formula & space group & case & method & phonon frequency below which 90% of the heat is carried [cm⁻¹] \\
\hline
BiSbO3 & Pna21 & at 300 K & ML-r2SCAN & 205 \\
RbNaMg2P2 & P4mm & at 300 K & ML-r2SCAN & 275 \\
CaAlGeO$_4$ & I$\bar{4}$ & temperature: 300 K & ML-r2SCAN & 180 \\
TiZr$_2$O$_6$ & C2/c & temperature: 300 K & ML-r2SCAN & 273 \\
Na$_3$SnSi$_3$O$_9$F & C2/m & temperature: 300 K & ML-r2SCAN & 237 \\
Al$_3$BC$_3$ & P6$_3$cm & temperature: 300 K & ML-r2SCAN & 277 \\
Bi$_4$SnS$_7$ & P2$_1$/m & temperature: 300 K & ML-r²SCAN+rVV10 & 119 \\
RbTlS$_2$ & I4/mcm & temperature: 300 K & ML-r²SCAN+rVV10 & 100 \\
Ca$_2$Ti$_7$O$_{16}$ & R$\bar{3}$ & temperature: 300 K & ML-r2SCAN & 287 \\
AgBSSe & Cc & temperature: 300 K & ML-r²SCAN+rVV10 & 285 \\
AgCaAlF6 & P-31c & at 300 K & ML-r2SCAN & 294 \\
NaCu$_3$Hf$_2$O$_6$ & C2/m & temperature: 300 K & ML-r2SCAN & 141 \\
Al4GeO8 & C2/m & at 300 K & ML-r2SCAN & 317 \\
BaTeF & C2/m & temperature: 300 K & ML-r2SCAN & 100 \\
C$_{11}$H$_8$N$_3$NiS$_4$ & P$\bar{1}$ & temperature: 300 K & ML-r²SCAN+rVV10 & 144 \\
CsSb$_2$ & I4$_1$/acd & temperature: 300 K & ML-r²SCAN+rVV10 & 61.0 \\